Estimated by a model fitted to DFT

Calculations on an extra Na atom between lattice sites immediately neighbouring Be occupying one Al site in zinc-blende AlAs (F-43m) with ML-predicted HSE06 yield a pair binding energy (Be_Al(-1) + Na_i(+1) → Be_Al–Na_i(0)) of 0.51 eV. Calculations on Sc on C's site next to interstitial C in cubic diamond (C) with ML-estimated HSE06 (remark: shallow levels aren't counted) yield an energy of the -1/-2 transition below the conduction band bottom of 0.58 eV. With ML-HSE06, we obtain for the nearest-neighbour configuration of one Ag atom in place of a host B atom and Ga occupying one B site in bulk hexagonal BN an equilibrium binding energy at the conduction band's bottom of -0.6 eV. Calculations on the complex formed by a Mo-for-Ga substitution and interstitial vanadium in beta-Ga2O3 with ML-predicted HSE06 yield a binding energy (positive if they attract) (between neutral defects) of 0.7 eV.